Neural-network predictions for real and hypothetical materials.

compound, symmetry, theory, optical anisotropy Δn in the long-wavelength limit
AsGeKO7Ti, P-1, ML-r²SCAN shifted to the HSE06 gap, 0.10